Estimated by a model fitted to DFT

## polar orthorhombic HfO2, nearest-neighbor pair of a hydrogen interstitial and substitutional cadmium on the hafnium sublattice
ML-predicted HSE06 results
remark: shallow levels aren't counted
(0/-1) level measured from the valence band maximum: 0.96 eV

## 4H-SiC, Ca on Si's site next to Sr on Si's site
surrogate HSE06 results
E_B (neutral): 1.22 eV

## corundum (Al2O3), Fe at a site normally held by Al in the first coordination shell of Hf on the Al sublattice
ML-HSE06 results
binding energy (positive if they attract) (Fermi level at the valence band's top): -0.8 eV

## monoclinic ZrO2 in P21/c, interstitial N next to interstitial vanadium (V, which isn't a vacancy)
ML-HSE06 results
binding energy E$_{b}$ (n-type limit, E$_{F}$ = E$_{c}$, > 0 is attractive): 0.22 eV